Predictions of a model fitted to DFT for known or invented materials:

Calculations on Sr₂SnS₄ (Cmcm, no. 63) with ML-r²SCAN + SOC yield a r2SCAN band gap with spin-orbit coupling of 2.09 eV. With ML-r²SCAN + SOC, we obtain for Ba₅H₁₀N₃O₄As (P-1, no. 2) a r2SCAN band gap with spin-orbit coupling of 2.70 eV. With ML-r²SCAN + SOC, we obtain for Y₂HfSe₅ (Cmcm, no. 63) a r2SCAN band gap with spin-orbit coupling of 1.63 eV. Calculations on CsPbGaF₆ (P312, no. 149) with ML-r²SCAN + SOC yield a r2SCAN band gap with spin-orbit coupling of 4.90 eV. Calculations on La4O4SeCl2 (Amm2) with ML-r²SCAN + SOC yield a r2SCAN band gap with spin-orbit coupling of 3.26 eV. With ML-r²SCAN + SOC, we obtain for Ca₂ZnP₂ (P2₁/c, no. 14) a r2SCAN band gap with spin-orbit coupling of 1.39 eV. Calculations on C4H8AgNO3S2 (P21/c) with ML-r²SCAN + SOC yield a r2SCAN band gap with spin-orbit coupling of 2.86 eV. Calculations on RaCa₄Mg₃AtH₁₅ (P4/nmm, no. 129) with ML-r²SCAN + SOC yield a r2SCAN band gap with spin-orbit coupling of 2.86 eV. With ML-r²SCAN + SOC, we obtain for RbSrInBr₃Cl₃ (P2₁, no. 4) a r2SCAN band gap with spin-orbit coupling of 3.66 eV. With ML-r²SCAN + SOC, we obtain for F₁₃H₁₈N₄S (P-1, no. 2) a r2SCAN band gap with spin-orbit coupling of 5.73 eV. With ML-r²SCAN + SOC, we obtain for CeHfO₄ (Fd-3m, no. 227) a r2SCAN band gap with spin-orbit coupling of 1.86 eV. With ML-r²SCAN + SOC, we obtain for Rb8MgZnAs4 (R3) a r2SCAN band gap with spin-orbit coupling of 0.88 eV.